# ML estimates for real and hypothetical materials (not calculations)

[ML-HSE06 hybrid DFT] hexagonal SrMnGa3Se4S2 (10-11) (space group P63/m), from the bulk band edges: ionization potential = 5.9 eV
[ML-r2SCAN+rVV10] trigonal BaCa2Sb2 (space group P-3m1), 300 K: isotopically pure lattice thermal conductivity = 4 W/(m K)
[ML-r2SCAN meta-GGA] K2Te (space group Fm-3m): mean lattice thermal conductivity with one isotope of each element at 300 K by the Boltzmann equation in r2SCAN = 2.6 W/(m K)
[ML-r2SCAN+rVV10] tetragonal Rb5AgSbP (space group I41md): energy of formation = -0.4 eV per atom
[ML-r2SCAN+rVV10 with HSE06 band edges] monoclinic YInSe2 (space group Pm), interstitial Se (Se_{i}) (remark: further charges may be stable): transition level above valence band (0/-1) = 0.2 eV
[ML-r2SCAN meta-GGA] trigonal CdMg4O5 (space group P3m1): bulk modulus = 128 GPa
[ML-HSE06 with spin-orbit coupling where it matters, averaged at 300 K, over all directions] rhombohedral Li4CaAs2 (space group R-3m), carriers: holes: mean hole mass in HSE06 = 0.5 mₑ
[ML-r2SCAN meta-GGA] GaAs(110)/PdIn interface: interface energy = 0.9 J/m²
[ML-r2SCAN meta-GGA] monoclinic Ca2NbN3 (space group P2/c): mean electron mass = 0.7 electron masses
[ML-r2SCAN meta-GGA] amorphous TiO2–SiO2–La2O3–Ta2O5 (48.9 mol% TiO2, 37.5 mol% SiO2, 10.8 mol% La2O3, 2.8 mol% Ta2O5) (remark: a learned potential made the glass): predicted gap with tail states = 3.2 eV
[ML-HSE06 with spin-orbit coupling where it matters, averaged at 300 K, over all directions] B4S3 (space group Pnnm), carriers: holes: mean hole mass in HSE06 = 0.6 mₑ
[ML-r2SCAN meta-GGA] tetragonal Ni9AuGe2 (space group P4/mmm): plasma frequency = 3.3 eV
[ML-r2SCAN+rVV10] hexagonal Ru(0001) on top of cubic ScPd3(111) (remark: this method failed a lab check): work of separation = 4.5 J/m²
[ML-r2SCAN meta-GGA] trigonal BaPdGa3Ge (space group P-3m1): plasma frequency = 4.3 eV
[ML-r2SCAN+rVV10] VSe2/1L ZrSe3: unrelaxed work of separation = 0.3 J/m²
[ML-r2SCAN+D3] amorphous S41As37Si22 (remark: a learned potential made the glass): formation energy = -0.3 eV/atom